A fitted model's guesses for known or invented materials.

At the ML-DFT-r2SCAN level, La$_2$Ir$_2$In in #55 shows an average sound velocity of 1.86 km s⁻¹. At the ML-r2SCAN+rVV10 level, HgTlAs in #62 shows an average sound velocity of 1.195 km s⁻¹. According to ML-r2SCAN+rVV10, C$_4$H$_5$N$_3$ in #15 has an average sound velocity of 2.46 km s⁻¹. At the ML-DFT-r2SCAN level, TiNbBW$_4$ in #1 shows an average sound velocity of 3.31 km s⁻¹. At the ML-r2SCAN+rVV10 level, C$_{24}$H$_{22}$Cl$_2$MgMo$_6$S$_2$ in #2 shows an average sound velocity of 2.29 km s⁻¹. According to ML-DFT-r2SCAN, SmScSi in #186 has an average sound velocity of 3.34 km s⁻¹. According to ML-DFT-r2SCAN, YCr$_4$Si in #65 has an average sound velocity of 4.00 km s⁻¹. At the ML-DFT-r2SCAN level, K$_4$Na$_6$Zr$_3$B$_{12}$C$_3$ in #47 shows an average sound velocity of 3.53 km s⁻¹. According to ML-DFT-r2SCAN, CoAu7 in Fm-3m has an average sound velocity of 1.35 km s⁻¹. According to ML-r2SCAN+U, FeSn(GdO$_3$)$_2$ in #2 has an average sound velocity of 3.08 km s⁻¹. At the ML-DFT-r2SCAN level, Ir$_2$Mg in #71 shows an average sound velocity of 2.87 km s⁻¹. According to ML-DFT-r2SCAN, Sr$_6$IrAu$_2$ in #58 has an average sound velocity of 1.65 km s⁻¹. At the ML-r2SCAN+rVV10 level, Ba2PtCd in R3m shows an average sound velocity of 1.161 km s⁻¹. According to ML-DFT-r2SCAN, Y2Cu3SnS5 in I4/mcm has an average sound velocity of 2.73 km s⁻¹. At the ML-DFT-r2SCAN level, Ba$_4$Al$_{12}$Ni$_5$Sn$_4$Rh$_2$ in #82 shows an average sound velocity of 3.15 km s⁻¹. According to ML-DFT-r2SCAN, Mg$_2$Ni$_2$Ge in #127 has an average sound velocity of 3.26 km s⁻¹. At the ML-r2SCAN+U level, SrCuPtO$_4$ in #107 shows an average sound velocity of 2.89 km s⁻¹. At the ML-DFT-r2SCAN level, Pd$_4$AgBi in #216 shows an average sound velocity of 1.82 km s⁻¹. According to ML-DFT-r2SCAN, HfNbGe2As2 in P4mm has an average sound velocity of 3.42 km s⁻¹. At the ML-r2SCAN+U level, VMnSbS$_6$ in #102 shows an average sound velocity of 3.22 km s⁻¹. According to ML-r2SCAN+U, PbCaMn2O6 in P63/mmc has an average sound velocity of 3.59 km s⁻¹. At the ML-r2SCAN+U+rVV10 level, MgTc$_5$FeO$_{12}$ in #1 shows an average sound velocity of 3.73 km s⁻¹. According to ML-DFT-r2SCAN, Y$_9$NbZnNi$_8$ in #51 has an average sound velocity of 2.66 km s⁻¹. At the ML-DFT-r2SCAN level, Ag2VIr9 in P4/mmm shows an average sound velocity of 2.98 km s⁻¹. According to ML-DFT-r2SCAN, Hf5NbSiC2 in R3 has an average sound velocity of 3.10 km s⁻¹. At the ML-DFT-r2SCAN level, CaLa2Y2 in R-3m shows an average sound velocity of 2.09 km s⁻¹. At the ML-DFT-r2SCAN level, W5Pt in R3m shows an average sound velocity of 3.07 km s⁻¹. At the ML-DFT-r2SCAN level, ZrCuGa in #194 shows an average sound velocity of 3.57 km s⁻¹. According to ML-DFT-r2SCAN, CrIr$_9$Pt$_2$ in #123 has an average sound velocity of 3.36 km s⁻¹. According to ML-r2SCAN+U, MgZnMoO$_4$ in #74 has an average sound velocity of 3.91 km s⁻¹. According to ML-DFT-r2SCAN, ZrZn$_2$Sc in #123 has an average sound velocity of 3.16 km s⁻¹. According to ML-DFT-r2SCAN, NbGa$_6$GePd$_4$Ru$_4$ in #99 has an average sound velocity of 2.96 km s⁻¹.